Surrogate-model predictions

estimated r2SCAN+rVV10 gives Pca21 HfO2(110) on P21/c As2Se3(010) a work of separation of 0.49 J/m².
estimated r2SCAN+rVV10 predicts that P-31c Ti3O(10-10) on P4/mbm RbAlF4(100) (remark: this method failed a lab check: work of separation) has a work of separation of 0.93 J/m².